Estimated by a model fitted to DFT

1. Pm-3m LaZn(110) on I4/mmm TiAl3(001): ML-predicted r²SCAN+rVV10 work per unit area to separate the interface into two free surfaces 2.58 J m⁻²
2. I4/mmm Pt2Si(100) on Pm-3m SrTiO3(100): ML-predicted r²SCAN+rVV10 (remark: this method failed a lab check: work of separation) work per unit area to separate the interface into two free surfaces 1.34 J m⁻²
3. tetragonal BaTiO$_{3}$(110)/Ba$_{3}$MgNb$_{2}$O$_{9}$(11$\bar{2}$0) stack: ML-predicted r²SCAN+rVV10 work per unit area to separate the interface into two free surfaces 1.95 J m⁻²
4. NiSi$_{2}$(111)/V$_{2}$AlC(0001) stack: ML-predicted r²SCAN+rVV10 work per unit area to separate the interface into two free surfaces 4.04 J m⁻²